Surrogate-model predictions

compound	system	method	remark	transition level below conduction band (+2/+1) [eV]
GaAs	Al_Ga–Nb_Ga center	estimated HSE06	shallow levels aren't counted	0.97